Rough figures, taken from calculations and perturbed at random

silicon, Sn on Si's site next to Sn on Si's site
functional: approximate HSE06
binding energy of the complex formed via Sn_Si(0) + Sn_Si(0) → Sn_Si–Sn_Si(0): -0.01 eV

HfO2 (Pca21), F_O-Sr_Hf complex
functional: approximate HSE06
remark: the host may rearrange around F_O–Sr_Hf(+2); the host may rearrange around F_O–Sr_Hf(+1)
thermodynamic charge transition level (+2/+1) from the valence band: 0.84 eV